Estimated by a model fitted to DFT

ScAl3 (100) grown on NiAl (110)
functional: estimated r2SCAN+rVV10
work of separation: 2.8 J/m²

LiTl (100) grown on GaAs (110)
functional: estimated r2SCAN+rVV10
remark: this method failed a lab check: work of separation
work of separation: 1.2 J/m²

ZrSi (010) grown on Pb2ZrTiO6 (110) [perovskite (100)]
functional: estimated r2SCAN+rVV10
remark: this method failed a lab check: work of separation
work of separation: 1.2 J/m²

Ru5Si3 (110) grown on InS (100)
functional: estimated r2SCAN+rVV10
remark: this method failed a lab check: work of separation
work of separation: 2 J/m²

P63/mmc MnBi(10-10) on P63/mmc Na3As(0001)
functional: estimated r2SCAN+rVV10
remark: this method failed a lab check: work of separation
work of separation: 0.5 J/m²

VN (100) grown on SmSF (001)
functional: estimated r2SCAN+rVV10
remark: this method failed a lab check: work of separation
work of separation: 0.9 J/m²

Pt (110) grown on CrB (111)
functional: estimated r2SCAN+rVV10
work of separation: 4.4 J/m²

Al (001)/Ti5Si3 (10−10) (Mn5Si3 structure) interface
functional: estimated r2SCAN+rVV10
remark: this method has passed no lab check, and failed one on pairs that react
work of separation: 2.8 J/m²

RuAl (110)/Y2SiO5 (−111) (X2 oxyorthosilicate structure) interface
functional: estimated r2SCAN+rVV10
remark: this method failed a lab check: a work of adhesion's change between two substrates
work of separation: 1.2 J/m²

Mo (110) grown on ErMg (111)
functional: estimated r2SCAN+rVV10
work of separation: 3.1 J/m²

Fe3Si (111) grown on Pt6Si5 (001)
functional: estimated r2SCAN+rVV10
work of separation: 3.9 J/m²

CoGa (111) grown on Li (100)
functional: estimated r2SCAN+rVV10
work of separation: 2.6 J/m²

ZrNi3 (0001) grown on AlInN2 (100) [wurtzite (11-20)]
functional: estimated r2SCAN+rVV10
remark: this method failed a lab check: work of separation
work of separation: 2.7 J/m²

CuPd (110)/C-terminated WC (0001) (tungsten carbide structure) interface
functional: estimated r2SCAN+rVV10
remark: this method has passed no lab check, and failed one on pairs that react
work of separation: 4.4 J/m²

R-3 ZnGeO3(0001) on F-43m CuI(111)B
functional: estimated r2SCAN+rVV10
work of separation: 0.4 J/m²

I4/mcm W2B(211) on Fm-3m YSb(100)
functional: estimated r2SCAN+rVV10
work of separation: 2.3 J/m²

LiGa (100) grown on AcH2 (110)
functional: estimated r2SCAN+rVV10
work of separation: 1.3 J/m²

TiSi (001) grown on Ho (0001)
functional: estimated r2SCAN+rVV10
work of separation: 3.1 J/m²

K3OI (100) grown on KBr (100)
functional: estimated r2SCAN+rVV10
work of separation: 0.3 J/m²

Zr5Si3 (0001) grown on BaMoO4 (001)
functional: estimated r2SCAN+rVV10
remark: this method failed a lab check: work of separation
work of separation: 1.6 J/m²

Ta2AlC (0001) grown on SrMg2As2 (10-11)
functional: estimated r2SCAN+rVV10
remark: this method failed a lab check: work of separation
work of separation: 1.7 J/m²

Hf (10-10) grown on Ta2Se3 (10-1)
functional: estimated r2SCAN+rVV10
work of separation: 2 J/m²

Im-3m Nb(110) on P4/nmm LaOCl(001)
functional: estimated r2SCAN+rVV10
remark: this method failed a lab check: work of separation
work of separation: 0.7 J/m²

V2AlC (0001) grown on Au (110)
functional: estimated r2SCAN+rVV10
work of separation: 3.5 J/m²

ZrAl3 (001) grown on orthorhombic BaTiO3 (100)
functional: estimated r2SCAN+rVV10
remark: this method failed a lab check: work of separation
work of separation: 2.4 J/m²

CrB4 (101) grown on ScAs (100)
functional: estimated r2SCAN+rVV10
work of separation: 2.1 J/m²

Rh (001)/W5Si3 (101) (W5Si3 structure) interface
functional: estimated r2SCAN+rVV10
remark: this method has passed no lab check, and failed one on pairs that react
work of separation: 5.3 J/m²

Sc5Ge3 (10-10) grown on tetragonal BaTiO3 (100)
functional: estimated r2SCAN+rVV10
remark: this method failed a lab check: work of separation
work of separation: 2.7 J/m²

Cr (100) grown on trigonal La2O3 (01-11)
functional: estimated r2SCAN+rVV10
remark: this method failed a lab check: work of separation
work of separation: 1.2 J/m²

Fd-3m Si(111) on P63mc GaN(0001)B
functional: estimated r2SCAN+rVV10
work of separation: 2.8 J/m²

bcc W (111) grown on SnO (001)
functional: estimated r2SCAN+rVV10
remark: this method failed a lab check: work of separation
work of separation: 1.4 J/m²

KHoS2 (10-14) grown on K2O (111)
functional: estimated r2SCAN+rVV10
work of separation: 0.6 J/m²